amorphous Ga28S18W6Se48 was studied in ML-r²SCAN (remark: a learned potential made the glass), where its static dielectric constant equals 11.
Within ML-r²SCAN, aluminum potassium magnesium oxide glass (K/(Al+K+Mg) = 0.24, Mg/(Al+K+Mg) = 0.18) (remark: a learned potential made the glass) is found to have a static dielectric constant of 8.
Within ML-r²SCAN, ZrHfSiON glass (26.7 at.% Zr, 6.9 at.% Hf, 2.9 at.% Si, 44.4 at.% O and 19 at.% N) (remark: a learned potential made the glass) is found to have a static dielectric constant of 25.
Within ML-r²SCAN, amorphous Si53Zr19Mg15La13 oxide (remark: a learned potential made the glass) is found to have a static dielectric constant of 10.
amorphous Zr63Sc37 oxide was studied in ML-r²SCAN (remark: a learned potential made the glass), where its static dielectric constant equals 23.
Within ML-r²SCAN, amorphous Ga21Sn6Te73 (remark: a learned potential made the glass) is found to have a static dielectric constant of 28.
silicon aluminum boron oxide glass (Si0.85Al0.13B0.02O1.925) was studied in ML-r²SCAN (remark: a learned potential made the glass), where its static dielectric constant equals 4.1.
Within ML-r²SCAN, amorphous Si24Se52Zn24 (remark: a learned potential made the glass) is found to have a static dielectric constant of 9.
boron silicon zinc oxide glass (Si/(B+Si+Zn) = 0.35, Zn/(B+Si+Zn) = 0.07) was studied in ML-r²SCAN (remark: a learned potential made the glass), where its static dielectric constant equals 4.0.
ZrAlON glass (39.1 at.% Zr, 2.5 at.% Al, 11.7 at.% O and 46.8 at.% N) was studied in ML-r²SCAN (remark: a learned potential made the glass), where its static dielectric constant equals 30.
SiAlLaON glass (21.2 at.% Si, 15.8 at.% Al, 4.6 at.% La, 29.2 at.% O and 29.2 at.% N) was studied in ML-r²SCAN (remark: a learned potential made the glass), where its static dielectric constant equals 10.
Within ML-r²SCAN, amorphous Bi70Zr30 oxide (remark: a learned potential made the glass) is found to have a static dielectric constant of 25.
Within ML-r²SCAN, SiTaBZrON glass (21.3 at.% Si, 7.6 at.% Ta, 3.4 at.% B, 2.1 at.% Zr, 55.1 at.% O and 10.5 at.% N) (remark: a learned potential made the glass) is found to have a static dielectric constant of 7.1.
Within ML-r²SCAN, amorphous Si44B32Sr16Al8 oxide (remark: a learned potential made the glass) is found to have a static dielectric constant of 5.6.
tin tellurium indium oxide glass (Te/(Sn+Te+In) = 0.17, In/(Sn+Te+In) = 0.14) was studied in ML-r²SCAN (remark: a learned potential made the glass), where its static dielectric constant equals 15.
Within ML-r²SCAN, amorphous Si89Zn11 oxide (remark: a learned potential made the glass) is found to have a static dielectric constant of 4.3.